Provenance: each value below was estimated by a machine-learned model emulating the named method, and none was calculated or measured. Some random noise has been added.

We report the surrogate r2SCAN dopant segregation energy (positive if the dopant prefers the semiconductor interior to every interface site) for a single Cr interstitial at the interface of W on SiGe(001) (remark: an idealized interface) as -2.0 eV.
The segregation energy per atom (most stable interface position minus a position inside the semiconductor) obtained with surrogate r2SCAN for interstitial Zr at an interface site in the Os (hcp)/Si(110) stack (remark: an idealized interface) is about -2.6 eV.
We report the surrogate r2SCAN dopant segregation energy for the Ta/SiGe(110) interface with one Cr atom in an interstitial position (remark: an idealized interface) as about -3.0 eV.
Q: What is the surrogate r2SCAN dopant segregation energy (best interface site relative to the semiconductor interior, negative if the interface is preferred) for a single Co interstitial where PdGe meets Si(111) (remark: an idealized interface)? A: about -1.65 eV.
For a system consisting of Te substituting for Ge at the boundary between Ge(110) and a film of TiSi (FeB type) (remark: an idealized interface), the surrogate r2SCAN interface segregation energy (referenced to the dopant inside the semiconductor, negative if the best interface site attracts it) is about -2.8 eV.
Method: surrogate r2SCAN; property: interface segregation energy (lowest-energy interface site minus semiconductor bulk site); structure: the F interstitial at the junction of BaGe6 and Si(110) (remark: an idealized interface); value: -2.8 eV.
If surrogate r2SCAN is used for Mn at an interstitial site at an interface site in the IrSn (relaxed from COD 1522618)/Ge(001) stack (remark: an idealized interface), the resulting dopant segregation energy (best interface site relative to the semiconductor interior, negative if the interface is preferred) is -2.4 eV.
[surrogate r2SCAN] The segregation energy per dopant atom for the YPd3 (relaxed from COD 1522384)/Ge(001) heterointerface hosting interstitial Cr (remark: an idealized interface) is -1.7 eV.
Question: For Sn substituting for Si at the plane of contact between Ir and Si(001) (remark: an idealized interface), what is the segregation energy (final minus initial energy as the dopant leaves the semiconductor interior for the best interface site) in surrogate r2SCAN? Answer: -0.35 eV.
The predicted interface segregation energy for an extra Zr atom between lattice sites where YTe meets Si(111) (remark: an idealized interface), using surrogate r2SCAN, is about -1.17 eV.
In surrogate r2SCAN, the segregation energy per dopant atom associated with Be at a site normally held by Si at the YGe (CrB type)/Si(111) interface (remark: an idealized interface) is -1.26 eV.
Here the segregation energy (energy change on moving the dopant from inside the semiconductor to its most stable interface site) for interstitial Co at the Ga (α-gallium)/Si(111) interface (remark: an idealized interface) is given by surrogate r2SCAN as -1.9 eV.
For the dopant segregation energy for an extra Au atom between lattice sites at the plane of contact between MoNi4 and Si(111) (remark: an idealized interface), the surrogate r2SCAN value is about -2.2 eV.
In the case of an interface between amorphous Al0.5Ca0.5O0.91N0.23 and Si3Ge(001) containing a substitutional Bi atom (remark: an idealized interface; a learned potential made the glass), the minimum segregation energy (interface minus semiconductor interior, at the most favourable site) from surrogate r2SCAN is -0.4 eV.
The surrogate r2SCAN result for the interfacial segregation energy (energy at the preferred interface site, taking the semiconductor interior as zero) of Sc at an interstitial site placed at the Mg-on-SiGe(001) interface (remark: an idealized interface) is about -2.0 eV.
What does surrogate r2SCAN give for the segregation energy (final minus initial energy as the dopant leaves the semiconductor interior for the best interface site) of the Ta interstitial at the interface between Ag3Sb and Si(111) (remark: an idealized interface)? -2.0 eV.
What does surrogate r2SCAN give for the best-site segregation energy (interface minus semiconductor interior) of the Sc interstitial at the buried interface of ZrSi2-covered Ge(001) (remark: an idealized interface)? about -2.24 eV.
